Machine-learning estimates, not calculations

ML-HSE run on alpha-quartz GeO2 (space group P3121), As on O's site next to S on O's site (remark: shallow levels aren't counted) finished: transition level above valence band (0/-1) = 3.63 eV
ML-predicted HSE run on sinoite (Si₂N₂O), As_O–Ga_Si complex (remark: shallow levels aren't counted) finished: transition level below conduction band (0/-1) = 4.29 eV
ML-predicted HSE run on zinc-blende GaSb (space group F-43m), Al on Ga's site next to interstitial Sb finished: binding energy (positive if they attract) (Al_Ga(0) + Sb_i(0) → Al_Ga–Sb_i(0)) = 0.23 eV
ML-HSE run on Si, Cuᵢ–Mnᵢ complex finished: binding energy (positive if they attract) (Fermi level at the valence band's top) = -0.31 eV
surrogate HSE run on 4H-SiC, Bi_Si–Ti_Si complex finished: binding energy (positive if they attract) (Bi_Si(+1) + Ti_Si(0) → Bi_Si–Ti_Si(+1)) = 0.08 eV
ML-HSE run on zinc-blende ZnS, C_S–Naᵢ complex (remark: shallow levels aren't counted) finished: transition level above valence band (+1/0) = 0.62 eV
ML-HSE run on wurtzite AlN (space group P63mc), Ge on Al's site next to interstitial Na finished: binding energy (positive if they attract) (Fermi level at the valence band's top) = -0.54 eV
ML-estimated HSE run on CuAu-I ordered InGaAs₂, I_As–V_As complex, ordered mixed crystal finished: binding energy (positive if they attract) (I_As(+2) + v_As(+1) → I_As–v_As(+3)) = -0.31 eV
ML-estimated HSE run on C (space group No. 227), S_C–Coᵢ complex finished: binding energy (positive if they attract) (S_C(+2) + Co_i(+1) → S_C–Co_i(+3)) = -2.7 eV
ML-estimated HSE run on hafnon (HfSiO₄), Mg_Hf–V_O complex finished: binding energy (positive if they attract) (Mg_Hf(-2) + v_O(+2) → Mg_Hf–v_O(0)) = 2.07 eV
ML-HSE run on β-Si3N4 (space group P63/m), C on Si's site next to interstitial Fe finished: binding energy (positive if they attract) (between neutral defects) = 1.79 eV
ML-predicted HSE run on beta-Ga2O3 (space group C2/m), Mo on Ga's site next to interstitial Cu (remark: shallow levels aren't counted) finished: transition level below conduction band (+1/-1) = 0.11 eV
estimated HSE run on c-In₂O₃, Cu_In–V_O complex finished: binding energy (positive if they attract) (Fermi level at the host's own trapped hole's level) = 0.56 eV
estimated HSE run on monoclinic HfO₂, Si_O–Hᵢ complex finished: binding energy (positive if they attract) (Si_O(+4) + H_i(+1) → Si_O–H_i(+5)) = -0.24 eV
ML-HSE run on monoclinic ZrO2 (space group P21/c), Nb on Zr's site next to Zn on Zr's site finished: binding energy (positive if they attract) (Nb_Zr(-1) + Zn_Zr(-2) → Nb_Zr–Zn_Zr(-3)) = -0.23 eV
surrogate HSE run on corundum (Al₂O₃), P_O–V_O complex finished: binding energy (positive if they attract) (P_O(-1) + v_O(-1) → P_O–v_O(-2)) = 0.6 eV